Estimated by a model fitted to DFT

4H-SiC (space group P63mc), interstitial Fe next to interstitial Fe
functional: estimated HSE06
binding energy (positive if they attract) (Fermi level at mid-gap): 0.06 eV

gallium mononitride (GaN), Hf-N pair (Hf_Ga–N_i)
functional: ML-estimated HSE06
binding energy (positive if they attract) (between neutral defects): 2.07 eV

elemental silicon (Si), interstitial B (B_i) diffusion, neutral charge state
functional: ML-predicted r2SCAN
migration barrier: 0.85 eV

monoclinic ZrO2 (space group P21/c), Sn on Zr's site next to a vacancy of O
functional: estimated HSE06
binding energy (positive if they attract) (Sn_Zr(0) + v_O(0) → Sn_Zr–v_O(0)): 1.98 eV

polar orthorhombic hafnium(IV) oxide, interstitial As (As_i) diffusion, 3+ charge state
functional: surrogate r2SCAN
migration barrier: 2.17 eV

cubic Sc2O3 (space group Ia-3), Ca on Sc's site next to Li on Sc's site
functional: ML-HSE06
remark: shallow levels aren't counted
transition level above valence band (-1/-3): 1.71 eV

aluminium nitride (AlN), Li-Sr pair (LiAl–SrAl)
functional: ML-HSE06
binding energy (positive if they attract) (Li_Al(+1) + Sr_Al(+1) → Li_Al–Sr_Al(+2)): 1.33 eV

α-aluminum(III) oxide (space group R-3c), La-P pair (LaAl–PAl)
functional: surrogate HSE06
binding energy (positive if they attract) (La_Al(0) + P_Al(0) → La_Al–P_Al(0)): 0.51 eV